ML-r²SCAN predicts that HoHf3In2Ge4 [P4/mbm] has a plasma frequency of 3.15 eV. ML-r²SCAN gives RuPd2Al3 [P4/mmm] a plasma frequency of 5.43 eV. ML-r²SCAN gives InTi4C2As [P-6m2] a plasma frequency of 3.53 eV. ML-r²SCAN gives InAuRhHf [F-43m] a plasma frequency of 5.25 eV.